compound  theory  remark  reversible work per unit area to separate the interface into two free surfaces [J/m2]
Cu(001) on Y2Si2O7(110) (thortveitite structure)  ML-r²SCAN+rVV10  this method failed a lab check  0.96